Neural-network predictions for real and hypothetical materials (not calculations):

We ran ML-r2SCAN with HSE06 band edges on vanadium replacing As in CaAs2O6 [P-31m] (defect formation energy minimized over growth conditions) (remark: further charges may be stable) and found that its formation energy with Fermi level in mid gap is 1.14 eV. We ran an ML model of the study of a defect (r2SCAN, against HSE06's band edges) on interstitial H in W12Po2Se11S11 [Cm] (remark: further charges may be stable) and found that its defect's formation energy in mid-gap, under the growth that favours it is 1.27 eV. When Se on P's site in P2S3 [Pnma] (in the growth that favours it most) is calculated with ML-r2SCAN+rVV10 with HSE06 band edges (remark: further charges may be stable), the formation energy with Fermi level in mid gap is 0.78 eV. When the F_S defect in Y3BiS6 [Cmc21] (defect formation energy minimized over growth conditions) is calculated with ML-r2SCAN+rVV10 with HSE06 band edges (remark: further charges may be stable), the formation energy with Fermi level in mid gap is 0.68 eV. We ran an ML model of the study of a defect (r2SCAN+rVV10, against HSE06's band edges) on the La_Ba defect in BaMgBiF [P4/nmm] (remark: further charges may be stable) and found that its defect's formation energy in mid-gap, under the growth that favours it is 0.09 eV. We ran an ML model of the study of a defect (r2SCAN+rVV10, against HSE06's band edges) on the H_i defect in Bi2Te2Se [R-3m] (remark: further charges may be stable) and found that its defect's formation energy in mid-gap, under the growth that favours it is 1.51 eV. When the N_O defect in AcSeO3 [R-3c] (defect formation energy minimized over growth conditions) is calculated with ML-r2SCAN with HSE06 band edges (remark: further charges may be stable), the formation energy with Fermi level in mid gap is 3.01 eV. When vanadium replacing Zr in Zr2ON2 [C2/m] is calculated with an ML model of the study of a defect (r2SCAN, against HSE06's band edges) (remark: further charges may be stable), the defect's formation energy in mid-gap, under the growth that favours it is 1.50 eV. When the Te_Ba defect in BaBeTe2 [C2/c] (defect formation energy minimized over growth conditions) is calculated with ML-r2SCAN+rVV10 with HSE06 band edges (remark: further charges may be stable), the formation energy with Fermi level in mid gap is 1.15 eV. We ran ML-r2SCAN with HSE06 band edges on N on Te's site in BaCaAg2Te2F2 [P4mm] (in the growth that favours it most) (remark: further charges may be stable) and found that its formation energy with Fermi level in mid gap is 3.92 eV. When Au on O's site in SrSiB2O6 [P1] (in the growth that favours it most) is calculated with ML-r2SCAN with HSE06 band edges (remark: further charges may be stable), the formation energy with Fermi level in mid gap is 4.17 eV. When H on Se's site in CdMo3Se4 [P-1] (in the growth that favours it most) is calculated with ML-r2SCAN+rVV10 with HSE06 band edges (remark: further charges may be stable), the formation energy with Fermi level in mid gap is 1.55 eV. We ran ML-r2SCAN with HSE06 band edges on Nb vacancy in Sr2NbGe4Sb3N2 [P21/c] (in the growth that favours it most) (remark: further charges may be stable) and found that its formation energy with Fermi level in mid gap is 2.83 eV. We ran ML-r2SCAN+rVV10 with HSE06 band edges on the Va_Sb defect in Ca3LaGaSb4 [P21/c] (defect formation energy minimized over growth conditions) (remark: further charges may be stable) and found that its formation energy with Fermi level in mid gap is 1.63 eV. We ran ML-r2SCAN with HSE06 band edges on the Ga_Ni defect in inverse spinel NiGa2O4 [Imma] (defect formation energy minimized over growth conditions) (remark: further charges may be stable) and found that its formation energy with Fermi level in mid gap is -0.56 eV. We ran ML-r2SCAN+rVV10 with HSE06 band edges on the Ge_As defect in SbAs3Se6 [P21/m] (defect formation energy minimized over growth conditions) (remark: further charges may be stable) and found that its formation energy with Fermi level in mid gap is 0.18 eV.